# Estimates from a network trained on simulations for possibly hypothetical materials

ML-r2SCAN+rVV10 gives ordered Ba$_{0.8}$Sr$_{1.2}$SbBr (space group #31) (temperature: 300) an isotope-pure κ$_{ph}$ at T = 300 K, averaged over directions (BTE, r2SCAN) of 0.84 W/(m·K).